| compound | symmetry | method | result |
|---|---|---|---|
| Sc8Se3S4 | C2/m | ML-r²SCAN+rVV10 | ħω_p 2.65 eV |
| Y2IrIn2 | C2/m | ML-r²SCAN | ħω_p 3.12 eV |
| CoZn4 | Cmme | ML-r²SCAN+rVV10 | ħω_p 4.57 eV |
| BaPd2Zn | C2/m | ML-r²SCAN | ħω_p 3.86 eV |
| Pd4As3 | R3m | ML-r²SCAN+rVV10, from the Fermi surface | ⟨ωp⟩ 3.99 eV |
| MoPt5Sb | P4/mmm | ML-r²SCAN | ħω_p 3.48 eV |
| CaIn2Si2 | P-3m1 | ML-r²SCAN | ħω_p 1.94 eV |
| CuPtTe | P3m1 | ML-r²SCAN+rVV10 | ħω_p 6.15 eV |
| Dy2TlPd4Pt5Au2 | Cmc2_1 | ML-r²SCAN | ħω_p 3.19 eV |
| MnMg4 | I4/m | ML-r²SCAN, from the Fermi surface | ⟨ωp⟩ 4.85 eV |
| Sr6Ca2Mg2Sn39Rh3 | P4mm | ML-r²SCAN | ħω_p 2.71 eV |
| TiNb2Sb | Ama2 | ML-r²SCAN | ħω_p 2.87 eV |
| Ag3SeF2 | Immm | ML-r²SCAN+rVV10 | ħω_p 3.10 eV |
| Rh2CuZn8 | Immm | ML-r²SCAN | ħω_p 5.32 eV |
| Sr2RhCuAl4 | Amm2 | ML-r²SCAN | ħω_p 4.05 eV |
| Sr2Mg4InZn3 | P-4m2 | ML-r²SCAN | ħω_p 5.20 eV |
| Cr3La3Si | C2/m | ML-r²SCAN | ħω_p 1.50 eV |
| Sc2W3Ge4 | P21/c | ML-r²SCAN | ħω_p 2.07 eV |
| CsBi2 | Fd-3m | ML-r²SCAN+rVV10 | ħω_p 6.42 eV |
| Y2PdAg3 | Pmm2 | ML-r²SCAN | ħω_p 4.68 eV |
| CrSbSe2 | R-3m | ML-r²SCAN | ħω_p 4.53 eV |
| LuNi2B2C (lutetium nickel borocarbide) | I4/mmm | ML-r²SCAN | ħω_p 4.84 eV |
| CrMn3Ba | Pm-3m | ML-r²SCAN | ħω_p 2.40 eV |
| InSnS | P4/nmm | ML-r²SCAN | ħω_p 5.22 eV |